compound; symmetry; case; theory; remark; result
HfN on BeTe(001); -; -; ML-r2SCAN meta-GGA; -; interfacial energy γ 0.65 J/m^2
HfSi3Ga3; R-3m, no. 166; -; ML-r2SCAN meta-GGA; -; predicted band gap 0.00 eV
HgInPSe; R3m, no. 160; Hg-on-In antisite defect; ML-HSE06 hybrid DFT; further charges may be stable; trap level E_t − E_v (-1/0) 0.04 eV
tetragonal W5Si3(110)/hexagonal WSe2(0001) stack; -; -; ML-r2SCAN+rVV10; this method failed a lab check; work of separation 0.92 J/m^2
amorphous Sb–Se (18 at.% Sb and 82 at.% Se); -; -; ML-r2SCAN with HSE06's shift; "a learned potential made the glass; this method failed a lab check"; predicted Tauc-plot optical bandgap 1.24 eV
NiIrSi2; P21/m; Ni and Ir on each other's sites, charge: 0; ML-r2SCAN meta-GGA; -; site-exchange energy for two neighboring atoms 0.28 eV
Ca5Lu3Nb5Fe2O20; Pnma, no. 62; -; ML-r2SCAN, quasi-harmonic to first order; -; r2SCAN-calculated average linear thermal expansivity at room temperature 7.9 ×10⁻⁶ K⁻¹
Mg4TeS3; Pmm2, no. 25; (010) surface; an ML model of the study of adsorption in HSE06+D4 (starting from r2SCAN+rVV10's structures); -; ΔE_ads(CO) at the HSE06-D4 level -0.54 eV
Pnma MoO3(100) on F-43m AlAs(100); -; -; ML-r2SCAN+rVV10 with HSE06 band edges; -; valence band offset (MoO3 relative to AlAs) -2.36 eV
KNa2Sc2TiSe6; C2/m, no. 12; K-site Ba; ML-HSE06 hybrid DFT; further charges may be stable; trap level E_t − E_v (0/+1) 1.63 eV
amorphous SiO2/HfO2 with a mixed-oxide dipole layer (75% Sr, 25% Gd); -; -; ML-r2SCAN meta-GGA; "a learned potential made the glass; this method failed a lab check; the HfO2 is largely crystalline"; change in threshold voltage -1.007 V
Sc4Nb5Pd2Rh4W5; R-3; -; ML-r2SCAN meta-GGA; -; free-carrier plasma frequency 2.69 eV
SmPS; Pnma, no. 62; T/K = 300; ML-r2SCAN meta-GGA; -; κ_L (isotopically pure) 6.2 W m-1 K-1
Ti8Ru13Zn3; C2/m, no. 12; -; ML-r2SCAN meta-GGA; -; enthalpy of formation -0.53 eV per atom
orthorhombic BaTiO3(010)/orthorhombic Ca2SiO4(010) interface; -; -; ML-r2SCAN+rVV10 with HSE06 band edges; -; valence band offset (BaTiO3 relative to Ca2SiO4) 0.31 eV
ZrTiO4 (zirconium titanate); P2/c, no. 13; Zr-site Nb; ML-HSE06 hybrid DFT; further charges may be stable; trap level E_t − E_v (-1/0) 4.07 eV
SiPdTeO6; P-31c; -; ML-HSE06 hybrid DFT; -; predicted band gap 3.32 eV
V4GaGe; P-6m2, no. 187; -; ML-r2SCAN meta-GGA; -; enthalpy of formation -0.27 eV per atom
RbCuSe3; C2/c, no. 15; (021) surface; ML-r2SCAN meta-GGA; -; r2SCAN E_ad(CO) -0.32 eV
Ge2SiAs3; C2/m, no. 12; As-site Mo; ML-DD-RSH-CAM; further charges may be stable; trap level E_t − E_v (0/+1) 0.12 eV
PbZrO3/Ba0.5Sr0.5Zr0.75Sn0.25O3 on SrZr0.25Ti0.75O3(001); -; -; an ML model of a dielectric-dependent hybrid + spin-orbit coupling; this method failed a lab check; conduction band offset (Ba0.5Sr0.5Zr0.75Sn0.25O3 relative to PbZrO3) 1.40 eV
(PH4)2TcBr6; Fm-3m; -; ML-r2SCAN+rVV10; -; electron effective mass 2.8 m0
ScNiTe7Mo4; P21/m; -; ML-r2SCAN+rVV10; -; enthalpy of formation -0.42 eV per atom
CS; F-43m; C and S on each other's sites, charge: 0; ML-r2SCAN meta-GGA; -; site-exchange energy for two neighboring atoms 4.45 eV
amorphous silicon magnesium oxynitride (Si0.78Mg0.22O1.273N0.338); -; -; ML-HSE06 hybrid DFT; a learned potential made the glass; predicted bandgap with tail states 4.65 eV
two-layer CrO3 slab; -; -; ML-r2SCAN+rVV10; this method failed a lab check; work of separation 0.283 J/m^2
Zr3Pd7; C2/m, no. 12; -; ML-r2SCAN meta-GGA; -; free-carrier plasma frequency 2.95 eV
Mo3Te4Se2; P3m1, no. 156; -; ML-HSE06 hybrid DFT; -; predicted band gap 0.58 eV
K2PbO2 (potassium plumbite); P-1, no. 2; (01-1) surface; ML-r2SCAN+rVV10; -; ionization energy 3.56 eV
GaAlAs2; R3m, no. 160; missing Al atom; ML-r2SCAN+rVV10 with HSE06 band edges; further charges may be stable; trap level E_t − E_v (0/+1) 0.47 eV
CdZnSe2; P-4m2, no. 115; Se diffusing interstitially, path: the easiest; ML-HSE06 on a learned potential's paths; -; activation energy for migration 0.35 eV
Li2CdCl4; Imma; interstitial H; an ML model of the study of a defect (r2SCAN, against HSE06's band edges); further charges may be stable; defect formation energy (DFE) with E_F at the center of the band gap, under defect-favoring growth conditions 1.44 eV